Formula & Space group & Case & Method & Remark & Result \\
\hline
orthorhombic NdLuSc2O6 & Ibca, orthorhombic & Lu/Sc site exchange, charge: 0 & ML-r2SCAN & - & site-exchange energy for two neighboring atoms -0.1 eV \\
MgSe/In0.25Ga0.75As0.25Sb0.75 heterostructure, strained to InP (001) & - & - & ML-HSE06 + SOC & this method failed a lab check & conduction band lineup (In0.25Ga0.75As0.25Sb0.75 measured from MgSe) -0.5 eV \\
rhombohedral NaHoSe2 & R-3m, rhombohedral & neutral vacant Se site, selenium-rich environment & ML-r²SCAN+rVV10 & - & E_f 5.0 eV \\
hexagonal Fe7Re(11-20) slab & P-6m2, hexagonal & - & ML-r2SCAN & - & surface energy σ 2.5 J m-2 \\